bilayer TlI2 by ML-r2SCAN+rVV10 (remark: this method failed a lab check) → energy per unit area required to separate the layers 0.223 J/m^2
NbTeI2 bilayer by ML-r2SCAN+rVV10 (remark: this method failed a lab check) → energy per unit area required to separate the layers 0.262 J/m^2